Calculated results with some random noise added

4H-SiC, nearest-neighbour configuration of the S-on-C substitution and O at an interstitial site
functional: approximate HSE06
remark: S_C–O_i(+2) is lower with its parts further apart
(+2/0) level measured from the valence band maximum: 1.72 eV